# ML estimates for materials that may not exist (not calculations)

ML-r2SCAN+U run on VZrCrO6(10-12) (P-31c) finished: valence band maximum below the vacuum level = 6.24 eV
ML-r2SCAN+U+rVV10 run on PbVMoO6 (P-1), (01-1) surface finished: valence band maximum below the vacuum level = 6.58 eV